Machine-learning estimates, not calculations

Within ML-estimated HSE06, the nearest-neighbour configuration of the Mn_i defect and a single Ge atom replacing C in 3C-SiC (remark: shallow levels aren't counted) is found to have a ε(+2/+1) above the valence band maximum of 1.11 eV. Within ML-predicted HSE06, Mn substituting for Hf directly beside interstitial Cr in HfO2 (space group Pca21) (remark: shallow levels aren't counted) is found to have an energy of the -3/-4 transition above the valence band top of 5.69 eV. The O interstitial with substitutional Re on the Si site as its nearest neighbour in orthorhombic Si2N2O was studied in ML-HSE06 (remark: shallow levels aren't counted), where its position of the +2/+1 level above the VBM equals 0.44 eV. Within ML-predicted HSE06, the 1NN complex of a single Mg atom replacing Zr with Nb on the Zr sublattice in monoclinic ZrO2 (remark: shallow levels aren't counted) is found to have a ε(+2/+1) above the valence band maximum of 0.51 eV. The Fe_Hf-Li_i pair in Hf0.5Zr0.5O2 in hafnia's polar orthorhombic form, with Hf and Zr in alternate (001) planes was studied in ML-predicted HSE06 (remark: shallow levels aren't counted), where its transition level above valence band (+3/+2) equals 0.37 eV. The Al_Ge-Zn_Ge pair in diamond-cubic Ge (space group Fd-3m) was studied in ML-predicted HSE06 (remark: shallow levels aren't counted), where its transition level above valence band (-1/-2) equals 0.28 eV. Within ML-predicted HSE06, C on O's site next to Hf on La's site in hexagonal La2O3 (remark: shallow levels aren't counted) is found to have a thermodynamic charge transition level (+1/0) from the valence band of 3.19 eV. Within ML-HSE06, a H_i interstitial next to an O interstitial in θ-Al2O3 (space group C2/m) (remark: shallow levels aren't counted) is found to have a +2/+1 thermodynamic level (from VBM) of 0.23 eV. Within ML-predicted HSE06, an extra, interstitial oxygen atom beside a Cd_Ga substitution in wurtzite GaN (space group P63mc) (remark: shallow levels aren't counted) is found to have a thermodynamic +1/0 level above the valence band of 0.36 eV. Rhenium in place of one silicon atom paired with a V_Si vacancy in α-quartz SiO2 was studied in estimated HSE06 (remark: shallow levels aren't counted), where its -3/-4 level relative to the VBM equals 7.25 eV. The nearest-neighbour pair of As occupying one Hf site and Si at a site normally held by Hf in hafnon, HfSiO4 was studied in ML-estimated HSE06 (remark: shallow levels aren't counted), where its ε(-3/-5) − E_V equals 6.4 eV. A nearest-neighbor pair of a Nb_B substitution and N replacing a B atom in h-BN was studied in ML-HSE06 (remark: shallow levels aren't counted), where its ε(-1/-2) − E_V equals 4.99 eV. Within ML-HSE06, the V_N defect paired with C substituting for Al at nearest-neighbour distance in wurtzite AlN (remark: shallow levels aren't counted) is found to have an energy of the +4/+2 transition above the valence band top of 0.75 eV. Within ML-predicted HSE06, a single Ga atom replacing Mg in the first coordination shell of Ba substituting for Mg in B1 MgO (remark: shallow levels aren't counted) is found to have a thermodynamic +2/+1 level above the valence band of 0.28 eV. The In_Ga-Re_Ga complex in beta-Ga2O3 (space group C2/m) was studied in ML-HSE06 (remark: shallow levels aren't counted), where its energy of the +1/0 transition above the valence band top equals 3.59 eV. Within surrogate HSE06, a nearest-neighbor pair of F replacing a Si atom and an As atom occupying a Si site in diamond cubic Si (space group Fd-3m) (remark: shallow levels aren't counted) is found to have a transition level above valence band (+1/0) of 0.46 eV.